NaAg2GaF6 (space group P21/c)
functional: ML-PBE0
remark: without LO-TO splitting
maximum zone-center phonon frequency (no LO-TO splitting): 531 cm-1

ordered RuTe₀.₅S₁.₅ (space group R3, no. 146), (213̄1) face
functional: ML-r²SCAN+rVV10
surface formation energy: 1.47 J/m2

Mn₄MgTe₅ (space group I4̄m2, no. 119), manganese vacancy, defect formation energy minimized over growth conditions
functional: ML-r²SCAN+rVV10 with HSE06 band edges
remark: further charges may be stable
defect formation energy with E_F halfway between the VBM and CBM: 0.74 eV

amorphous Hf0.6La0.4O1.54N0.17 on 4H-SiC
functional: ML-r²SCAN with hybrid band edges
remark: a learned potential made the glass; this method failed a lab check
barrier height for electrons going from the semiconductor to the insulator: 0.48 eV